# Estimates from a network trained on simulations for real and hypothetical materials (not simulated directly)

Crystal  Space group  Theory  Result
C₁₂H₁₆ClCuN₄O₅  P1̄, No. 2  ML-r2SCAN+rVV10  effective mass of holes 16.9 m0
Ca₆Cd₂Ga₂₆H₃₆N₂  P1̄, No. 2  ML-r2SCAN+rVV10  effective mass of holes 1.05 m0
NaYb(CO3)2  C2/c  ML-r²SCAN  effective mass of holes 4.4 m0
Cl₉N₂Pr₅  I4̄3d, No. 220  ML-r²SCAN  effective mass of holes 8.0 m0
Ag₅Cd₃Hg₂Na₅S₁₀  P2/c, No. 13  ML-r2SCAN+rVV10  effective mass of holes 0.98 m0
C₁₄H₁₅Br₃O₄S  P1̄, No. 2  ML-r2SCAN+rVV10  effective mass of holes 9.3 m0
Ce₃La₆N₁₀  Cm, No. 8  ML-r²SCAN  effective mass of holes 1.97 m0
Ge₇P₁₂Ra  R3̄, No. 148  ML-r²SCAN  effective mass of holes 0.57 m0
CeCu₂S₄Tl₂  C2/m, No. 12  ML-r²SCAN  effective mass of holes 1.67 m0
O₆SbScSr₂  Fm3̄m, No. 225  ML-r²SCAN  effective mass of holes 1.75 m0
Cl₁₄Hg₂IrRb₄Tl₃  R3m, No. 160  ML-r2SCAN+rVV10  effective mass of holes 4.5 m0
H₄O₈Sm  Cm, No. 8  ML-HSE06  effective mass of holes 8.0 m0
Rb4La3InO8  R-3m  ML-r²SCAN  effective mass of holes 2.41 m0
NiO₈P₂Pt  C2/m, No. 12  ML-r²SCAN  effective mass of holes 3.4 m0
CdS₇ThZn₄  P1̄, No. 2  ML-r2SCAN+rVV10  effective mass of holes 1.25 m0
LuFePO  R-3m  ML-r²SCAN  effective mass of holes 2.07 m0
ordered Ba₀.₂Sr₀.₈S  Immm, No. 71  ML-HSE06 with spin-orbit coupling where it matters, averaged at 300 K, over all directions  ⟨mh*⟩ (HSE06) 0.86 m0
Cl₆Fr₂Tc  Fm3̄m, No. 225  ML-r2SCAN+rVV10  effective mass of holes 5.2 m0
AuGaSeTe  Cc, No. 9  ML-HSE06 with spin-orbit coupling where it matters, averaged at 300 K, over all directions  ⟨mh*⟩ (HSE06) 0.42 m0
C₇H₅Cl₂NO₂  P1̄, No. 2  ML-r2SCAN+rVV10  effective mass of holes 6.6 m0
C₁₆H₁₂Ta₂OSe  P1̄, No. 2  ML-r2SCAN+rVV10  effective mass of holes 8.5 m0
F₆NiTi  Fm3̄m, No. 225  ML-r2SCAN+U  effective mass of holes 11.3 m0
Ag2Pb3HfS6  C2/m  ML-r²SCAN  effective mass of holes 0.37 m0
CuSi2O5  Pmma  ML-r2SCAN+U  effective mass of holes 9.3 m0